Machine-learning estimates, not calculations

With surrogate r2SCAN, we obtain for interstitial W diffusion in HfO2 (Pca21) (polar orthorhombic, charge 0) a hopping barrier for long-range diffusion of 2.36 eV.

With ML-estimated HSE06, we obtain for a complex of substitutional Cl on the C sublattice and substitutional Sb on the Si sublattice in 4H-SiC (P63mc) a binding energy of the pair in charge state +3 of -0.73 eV.

With ML-HSE06, we obtain for Y replacing a Zr atom beside substitutional Mg on the Zr sublattice in monoclinic ZrO2 a binding energy evaluated at the conduction band's bottom of -0.25 eV.

With estimated HSE06, we obtain for a defect pair of substitutional Cl and vanadium in an interstitial position in diamond cubic Si (Fd-3m) an E_bind (Cl_Si⁰ + vanadium_i⁰ ⇌ (Cl_Si–vanadium_i)⁰, isolated defects minus complex) of 2.01 eV.

Calculations on a nearest-neighbor pair of a tantalum atom occupying a gallium site and a fluorine atom occupying an oxygen site in beta-Ga2O3 (C2/m) with ML-HSE06 yield an energy lowering upon pairing, F_O(+1) + Ta_Ga(+1) → F_O–Ta_Ga(+2) of -0.56 eV.

With ML-HSE06, we obtain for the La_B-C_i complex in BN (F-43m) a complex binding energy, La_B(0) + C_i(-2) → La_B–C_i(-2) of 1.55 eV.